Estimates, from a fitted model

GeH₅CI₃N₂ exhibits an ML-estimated work function φ of 5.02 eV.